monolayer ZrNCl on TiS2 was studied in ML-r²SCAN+rVV10 with HSE06 band edges (remark: this method failed a lab check), where its E_c − E_F at the interface equals 1.37 eV.

monolayer phosphorene on Ti2CCl2 was studied in ML-r²SCAN+rVV10 with HSE06 band edges (remark: this method failed a lab check), where its E_c − E_F at the interface equals 0.81 eV.

Within ML-r²SCAN+rVV10 with HSE06 band edges, the Cr (100)/1L-GaSe contact (remark: this method failed a lab check) is found to have an E_c − E_F at the interface of 1.64 eV.

Within ML-r²SCAN+rVV10 with HSE06 band edges, the Zn (0001)/1L-PtSe2 contact (remark: this method failed a lab check) is found to have an E_c − E_F at the interface of 0.61 eV.